Machine-learning estimates, not calculations

Within ML-estimated r2SCAN+rVV10, TiAl3 (001)/LaSeF (10-10) (remark: this method failed a lab check: work of separation) is found to have a work of separation (WoS) of 0.8 J/m2.

Within ML-estimated r2SCAN+rVV10, SrTl (111)/Na2Te (111) (remark: this method failed a lab check: work of separation) is found to have a work of separation (WoS) of 0.5 J/m2.

a Hf (0001)/Nb2C (0001) stack was studied in ML-estimated r2SCAN+rVV10 (remark: this method has passed no lab check, and failed one on pairs that react), where its interfacial cleavage energy equals 4.6 J/m2.

CuZn(110) on ZnO(10−10) (wurtzite structure) was studied in ML-estimated r2SCAN+rVV10 (remark: this method failed a lab check: a work of adhesion's change between two substrates), where its interfacial cleavage energy equals 1.4 J/m2.

Cmcm CaAg(010) on C2/m Y2Si2O7(010) was studied in ML-estimated r2SCAN+rVV10 (remark: this method failed a lab check: work of separation), where its work of separation (WoS) equals 1.1 J/m2.

Within ML-estimated r2SCAN+rVV10, Pm-3m TlCl(100) on Pm-3m Rb3AuO(110) is found to have a work of separation (WoS) of 0.6 J/m2.

Within ML-estimated r2SCAN+rVV10, 4H SiC (11-20)/GeAsSe (001) is found to have a work of separation (WoS) of 1.1 J/m2.

ScVO4 (110)/MgF2 (100) was studied in ML-estimated r2SCAN+rVV10, where its work of separation (WoS) equals 1.4 J/m2.